Approximate values from a learned model (not first-principles results)

We ran ML-r2SCAN+rVV10 on Sb(0001)/N-ended MoN(11−20) (δ-MoN type) (remark: this method failed a lab check) and found that its work of separation is 0.4 J/m².
We ran ML-r2SCAN+rVV10 on Ti(0001)/MgF2(101) (rutile type) (remark: this method failed a lab check) and found that its work of separation is 1.2 J/m².
We ran ML-r2SCAN+rVV10 on Ga(010) on TaN-ended Ta2N(−12−11) (ε-Fe2N structure) (remark: this method failed a lab check) and found that its work of separation is 2.8 J/m².
We ran ML-r2SCAN+rVV10 on Ni(111) on Mg-ended MgB2(0001) (aluminium diboride structure) (remark: this method failed a lab check) and found that its work of separation is 3.5 J/m².
We ran ML-r2SCAN+rVV10 on AgMg(110)/WSi2(001) (molybdenum disilicide type) (remark: this method failed a lab check) and found that its work of separation is 2.3 J/m².
We ran ML-r2SCAN+rVV10 on Fe(110)/SrMoO4(001) (scheelite type) (remark: this method failed a lab check) and found that its work of separation is 1.2 J/m².
We ran ML-r2SCAN+rVV10 on CuZn(110)/N-ended Ta2N(−12−11) (ε-Fe2N type) (remark: this method failed a lab check) and found that its work of separation is 2.7 J/m².
We ran ML-r2SCAN+rVV10 on Fe(110)/ScPO4(100) (zircon type) (remark: this method failed a lab check) and found that its work of separation is 1.0 J/m².
We ran ML-r2SCAN+rVV10 on Ru(0001)/CoSi2(110) (fluorite type) (remark: this method failed a lab check) and found that its work of separation is 4.8 J/m².
We ran ML-r2SCAN+rVV10 on TiN(001)/Mo-ended Mo3Si(110) (A15 type) (remark: this method failed a lab check) and found that its work of separation is 2.7 J/m².
We ran ML-r2SCAN+rVV10 on Pb(111)/BeAl2O4(100) (olivine type) (remark: this method failed a lab check) and found that its work of separation is 0.9 J/m².
When Sb(0001)/Y2SiO5(001) (X2 oxyorthosilicate type) is calculated with ML-r2SCAN+rVV10 (remark: this method failed a lab check), the work of separation is 0.4 J/m².
When Co(0001)/TeO2(101) (paratellurite type) is calculated with ML-r2SCAN+rVV10 (remark: this method failed a lab check), the work of separation is 1.2 J/m².
When Au(001) on NbSi2(0001) (C40 structure) is calculated with ML-r2SCAN+rVV10 (remark: this method failed a lab check), the work of separation is 2.8 J/m².
When Sr(001)/MgO(001) (rock salt type) is calculated with ML-r2SCAN+rVV10 (remark: this method failed a lab check), the work of separation is 0.3 J/m².
We ran ML-r2SCAN+rVV10 on Cr(110) on Mo2N(100) (anti-anatase structure) (remark: this method failed a lab check) and found that its work of separation is 3.9 J/m².
When Rh(001)/WC-ended W2C(110) (ζ-Fe2N type) is calculated with ML-r2SCAN+rVV10 (remark: this method failed a lab check), the work of separation is 5.1 J/m².
When Ta(110)/ScPO4(100) (zircon type) is calculated with ML-r2SCAN+rVV10 (remark: this method failed a lab check), the work of separation is 1.2 J/m².
We ran ML-r2SCAN+rVV10 on Cd(0001) on Zr-ended ZrB2(0001) (aluminium diboride structure) (remark: this method failed a lab check) and found that its work of separation is 2.8 J/m².
When Sr(001) on YPO4(100) (zircon structure) is calculated with ML-r2SCAN+rVV10 (remark: this method failed a lab check), the work of separation is 0.8 J/m².
We ran ML-r2SCAN+rVV10 on Na(110)/WO3(−101) (monoclinic tungsten trioxide type) (remark: this method failed a lab check) and found that its work of separation is 1.8 J/m².
When Pb(111)/Si2N2O(010) (sinoite type) is calculated with ML-r2SCAN+rVV10 (remark: this method failed a lab check), the work of separation is 0.9 J/m².
When Pb(111)/V2O5(001) (shcherbinaite type) is calculated with ML-r2SCAN+rVV10 (remark: this method failed a lab check), the work of separation is 0.7 J/m².
When Al(111)/N-ended Ta2N(11−21) (ε-Fe2N type) is calculated with ML-r2SCAN+rVV10 (remark: this method failed a lab check), the work of separation is 2.2 J/m².